Surrogate-model predictions

ML-predicted r2SCAN+rVV10 gives BP(100) deposited on Ag2SiO3(001) a work of separation (WoS) of 3 J/m². ML-predicted r2SCAN+rVV10 gives VB(010) deposited on CoF2(101) (remark: this method failed a lab check: work of separation) a work of separation (WoS) of 2.7 J/m². ML-predicted r2SCAN+rVV10 predicts that Fm-3m Al(111) on Pm-3n Mo3Ge(111) has a work of separation (WoS) of 3.8 J/m². ML-predicted r2SCAN+rVV10 gives Nb5N6(0001) deposited on BaCO3(100) (remark: this method failed a lab check: work of separation) a work of separation (WoS) of 1.5 J/m². ML-predicted r2SCAN+rVV10 predicts that P4/mmm NbRu(101) on Fm-3m Pt(110) has a work of separation (WoS) of 5.3 J/m². ML-predicted r2SCAN+rVV10 gives B6O(01-12) deposited on ZnGeN2(010) a work of separation (WoS) of 3.6 J/m². ML-predicted r2SCAN+rVV10 gives Ti2AlC(0001) deposited on CdZnTe2(100) [zincblende (110)] (remark: this method failed a lab check: work of separation) a work of separation (WoS) of 2.4 J/m². ML-predicted r2SCAN+rVV10 predicts that the AgMg(110)/TiO2-terminated BaTiO3(001) interface (remark: this method failed a lab check: a work of adhesion's change between two substrates) has an interfacial cleavage energy of 1.5 J/m². ML-predicted r2SCAN+rVV10 predicts that Pt(110) deposited on TlErS2(0001) (remark: this method failed a lab check: work of separation) has a work of separation (WoS) of 1.3 J/m². ML-predicted r2SCAN+rVV10 gives PtTe2(0001) deposited on MgTe2O5(010) (remark: this method failed a lab check: work of separation) a work of separation (WoS) of 0.3 J/m². ML-predicted r2SCAN+rVV10 predicts that ZnO(0001)A deposited on BP(111)A has a work of separation (WoS) of 3.5 J/m². ML-predicted r2SCAN+rVV10 gives Ti6O(0001) deposited on Zr(0001) a work of separation (WoS) of 4 J/m². ML-predicted r2SCAN+rVV10 predicts that TaRu(101) deposited on TiO2(110) (P4_2/mnm) (remark: this method failed a lab check: work of separation) has a work of separation (WoS) of 2.6 J/m². ML-predicted r2SCAN+rVV10 predicts that V8N(100) deposited on Rb2Te(110) (remark: this method failed a lab check: work of separation) has a work of separation (WoS) of 1.1 J/m². ML-predicted r2SCAN+rVV10 gives MgPSe3(0001) deposited on Ca3SiO(110) a work of separation (WoS) of 1.2 J/m². ML-predicted r2SCAN+rVV10 predicts that Cu3Au(111) deposited on RuB2(100) has a work of separation (WoS) of 3.2 J/m².